Estimates, from a fitted model

Columns: ML-estimated band gap E_g [eV]; ML-estimated average atomic volume [Å³ per atom]; ML-estimated Debye characteristic temperature [K]; ML-estimated enthalpy of formation ΔH_f [eV/atom]; ML-estimated static dielectric constant
Cd2SnSe4, 1.51 28.2 175 -0.57 10.6
BaZnGeTe4, 1.11 34.0 163 -0.79 12.1
CuAs2S4, 1.41 21.9 211 -0.22 12.0
RbMgSbS3, 2.38 26.9 207 -1.1 12.2
Zr0.91Ti0.09S3, 1.83 20.4 302 -1.6 10.5
CuNdTe2, 0.88 26.3 209 -1.1 20.3
Na6AsS5Cl, 2.78 22.9 276 -1.2 8.1
Zn0.81Mg0.19O, 3.66 11.99 448 -2.1 7.7
Tl4Gd3In9Te2S18, 1.85 25.7 198 -1.0 20.1
LiCdPS4, 3.31 22.0 262 -0.78 8.6
Ba3BiTe5 (space group No. 193), 0.75 37.9 160 -1.4 21.6
BaZrSe3 (barium zirconium selenide), 1.08 27.6 223 -1.9 57
ErBiP2O8, 4.41 13.01 391 -2.7 16.5
CsAuSe2, 1.55 32.1 115 -0.64 9.7
KEr(WO4)2, 4.29 13.02 316 -2.7 12.3
BaGa3Cu2Sb2As3, 0.38 23.2 262 -0.43 18.1
Li0.02Ag0.98AlSe2, 2.64 24.0 212 -0.74 8.0
Ga0.16TePb0.84, 0.41 32.6 163 -0.36 182
GeHgO4Sr, 3.30 14.99 287 -2.0 10.6
EuAs2Se2 (space group P-3m1), 1.15 26.1 201 -1.0 16.4
Pb0.57Sn0.6Se0.4Te0.43, 0.25 30.2 163 -0.33 82
Ge0.17TePb0.83, 0.29 32.2 171 -0.32 344
Sb0.08As1.92O3, 3.80 15.85 254 -1.4 9.1
FeBiSe2.7S0.3O9, 2.51 14.37 289 -1.2 15.4
Ba2MnGe2S6O, 3.15 25.2 244 -1.5 9.3
Sn0.86V0.14S2, 1.66 22.7 232 -0.54 16.8
Ge0.32Sn0.68Bi2Te4, 0.19 32.2 153 -0.24 292
Tl6Cr(TeO5)2, 2.16 17.82 189 -1.2 19.9
LiPrTe2, 1.58 29.9 199 -1.5 20.1
GdRhO3, 1.74 11.63 414 -2.5 16.0
CeAgHg2Te4 (space group No. 121), 0.57 30.9 142 -0.64 22.6
K2SnSe6As2, 1.50 28.8 167 -0.61 16.4